Estimated by a model fitted to DFT

- HfO2 [Pca21], nearest-neighbor pair of substitutional tungsten on the hafnium sublattice and tantalum on the hafnium site: estimated HSE06 (remark: shallow levels aren't counted) E(-5/-7) − E_VBM 5.76 eV
- InGaZnO4 [P2/m], substitutional In on the Ga site and Ga substituting for O side by side, an ordered alloy: ML-predicted HSE06 E_B (neutral) 0.47 eV
- 2H-WSe2, complex of substitutional Zn on the W site and a vanadium interstitial defect: surrogate HSE06 hybrid DFT Eb (neutral defects, energy cost of separating the pair) 3.24 eV
- cuprite Cu2O, Hf interstitial in the +2 charge state: ML-predicted r2SCAN migration barrier 0.96 eV